Ho₂CoGe₂ has an ML-estimated volume per atom that is 19.40 Å³. Cu₂Ga₀.₁₃Ge₀.₈₇Se₃ has an ML-estimated transverse sound velocity that is 2.04 km/s. AsHgCl₅ has an ML-estimated static permittivity that is 11.0. TlInSe₃ has an ML-estimated band-gap energy that is 1.41 eV. GaClO has an ML-estimated volume per atom that is 17.42 Å³. Li₂Mg₃MnGa₂Te₈ has an ML-estimated band-gap energy that is 1.92 eV. EuFe₁.₉₁Co₀.₀₉As₂ has an ML-estimated lattice component of the thermal conductivity that is 3.22 W m⁻¹ K⁻¹. Mn₃MoO₆ has an ML-estimated band-gap energy that is 2.31 eV. BaCu3Ir4O12 has an ML-estimated formation enthalpy that is -0.90 eV atom⁻¹. CdPt₂S₃ has an ML-estimated hardness that is 340 HV. CrCdPSe5 has an ML-estimated work function φ that is 4.84 electron-volts. BaScTlS₃ has an ML-estimated band-gap energy that is 2.04 eV.